Estimated by a model fitted to DFT

Task: estimate the ML-predicted r2SCAN+rVV10 result for P-3m1 CaMg2As2(0001) on I4/mmm Ca4P2O(001).
Answer: ideal work of separation (W$_{sep}$) 0.9 J/m2

Q: What does ML-predicted r2SCAN+rVV10 give for β-Co(100) on cubic thorium dioxide (110) (remark: this method failed a lab check: work of separation)?
A: The ideal work of separation (W$_{sep}$) is 0.87 J/m2.

Q: What does ML-predicted r2SCAN+rVV10 give for CsCl-type TiTc(100) on NaCl-type mercury polonide (100)?
A: The ideal work of separation (W$_{sep}$) is 3.01 J/m2.

Task: estimate the ML-predicted r2SCAN+rVV10 result for orthorhombic zinc orthostannate (100) [spinel (110)] on monoclinic neodymium diselenide (10-2).
Answer: ideal work of separation (W$_{sep}$) 1.18 J/m2

Task: estimate the ML-predicted r2SCAN+rVV10 result for sodium(110) bonded to Re-terminated rhenium diboride (0001) (remark: this method has passed no lab check, and failed one on pairs that react).
Answer: separation work 1.47 J/m2

Task: estimate the ML-predicted r2SCAN+rVV10 result for Fm-3m RbBr(100) on R-3m AgInO2(01-12).
Answer: ideal work of separation (W$_{sep}$) 0.5 J/m2

Q: What does ML-predicted r2SCAN+rVV10 give for chalcopyrite CuBS$_{2}$(101) on ferroelectric orthorhombic hafnium oxide (100)?
A: The ideal work of separation (W$_{sep}$) is 0.9 J/m2.

Task: estimate the ML-predicted r2SCAN+rVV10 result for orthorhombic barium zinc fluoride (110) on columbite-type magnesium niobate (100).
Answer: ideal work of separation (W$_{sep}$) 1.42 J/m2

Q: What does ML-predicted r2SCAN+rVV10 give for cubic sodium sulfide (111) on hexagonal aluminum nitride (10-10)?
A: The ideal work of separation (W$_{sep}$) is 0.87 J/m2.

Task: estimate the ML-predicted r2SCAN+rVV10 result for cubic niobium-tin(110) on rutile-type iridium oxide (110).
Answer: ideal work of separation (W$_{sep}$) 5.11 J/m2

Q: What does ML-predicted r2SCAN+rVV10 give for CsCl-type TiRe(110) on cubic SrHg(110)?
A: The ideal work of separation (W$_{sep}$) is 2.34 J/m2.

Task: estimate the ML-predicted r2SCAN+rVV10 result for cubic sodium fluoride (100) on cubic xenon(111).
Answer: ideal work of separation (W$_{sep}$) 0.15 J/m2